Surrogate-model predictions

rhombohedral lanthanum aluminate (R-3c), complex formed by scandium at the aluminum position and manganese at the aluminum position by ML-DFT-HSE06 => binding energy (EF at the VBM, positive means attraction) -0.09 eV
tin monoxide (P4/nmm), diffusion of interstitial lanthanum, tetragonal, q = +3 by surrogate DFT-r2SCAN => migration barrier 1.24 eV